crystal  space group  theory  phonon-limited resistivity at 300 K [μΩ cm]
GaTe3  Pm-3n  ML-PBEsol + SOC  41.7
RuAl6Ge2 (ruthenium aluminum germanide)  C2/c  ML-r2SCAN meta-GGA  53